# Machine-learning estimates for known or invented materials

Fe5CoMg2 (C2/m), (31-2) surface / ML-RPBE / RPBE ΔE_ads(*H): -0.59 eV
BiNbZrCaP(110) (I4/mmm) / ML-RPBE / RPBE ΔE_ads(*H): -0.81 eV